## bcc wolfram, isolated Ba impurity
ML-r2SCAN results
heat of solution with respect to the pure elemental solute: 7.27 eV

## metallic rhodium [Fm-3m], isolated Pd impurity
ML-r2SCAN results
heat of solution with respect to the pure elemental solute: 0.32 eV

## hafnium metal [P6_3/mmc], isolated Fe impurity
ML-r2SCAN results
heat of solution with respect to the pure elemental solute: 1.12 eV